Estimated by a model fitted to DFT

Calculations on diffusing Si interstitials carrying total charge +2 in tetragonal ZrO2 with ML-predicted r2SCAN yield a long-range migration barrier of 1.72 eV.
Calculations on the C monovacancy and Ni at an interstitial site side by side in diamond with estimated HSE06 (remark: shallow levels aren't counted) yield a thermodynamic charge transition level (+1/0) from the valence band of 0.69 eV.
Calculations on substitutional Hf on the Ga site directly beside the Fe_Ga substitutional defect in wurtzite GaN (P63mc) with ML-estimated HSE06 yield a binding energy evaluated at the conduction band's bottom of 0.7 eV.
With surrogate r2SCAN, we obtain for the 0 state of interstitially diffusing Si in GaP (F-43m) (zinc-blende) a rate-limiting migration barrier of 0.78 eV.
Calculations on a single Co interstitial immediately neighbouring interstitial Cu in 4H-SiC with estimated HSE06 (remark: shallow levels aren't counted) yield a 0/-1 level, VBM-referenced of 3.01 eV.
With surrogate HSE06, we obtain for a Li interstitial next to an extra, interstitial Ni atom in B3 AlAs (remark: shallow levels aren't counted) a thermodynamic +2/+1 level above the valence band of 0.15 eV.
Calculations on Sb migration by the interstitial mechanism in CdTe (F-43m) (zinc-blende, charge +2) with ML-predicted r2SCAN yield a migration barrier of 0.79 eV.
With ML-HSE06, we obtain for the Ti_Al-H_i complex in wurtzite AlN (P63mc) a binding energy of the complex formed via Ti_Al(+1) + H_i(-1) → Ti_Al–H_i(0) of 1.43 eV.
Calculations on the Be_Al-Mg_Al complex in theta-Al2O3 with estimated HSE06 yield a binding energy of the neutral pair of 0.62 eV.
With ML-estimated HSE06, we obtain for S substituting Te and migrating via a Te vacancy in charge state +2 in ZnTe (F-43m) (zinc-blende) a long-range migration barrier of 1.44 eV.
Calculations on the Sc-on-Ga substitution as a nearest neighbour of Mg occupying one Ga site in zinc-blende GaAs with estimated HSE06 yield a neutral complex dissociation energy of 0 eV.
With ML-HSE06, we obtain for potassium substituting for titanium next to lanthanum in place of one titanium atom in rutile TiO2 a neutral binding energy of 0.58 eV.